Rough figures, taken from calculations and perturbed at random

cubic yttria, Vac_O–Vac_O complex by approximate hybrid DFT (HSE06) -> binding energy (positive if they attract) (v_O(+1) + v_O(+1) → v_O–v_O(+2)) -0.21 eV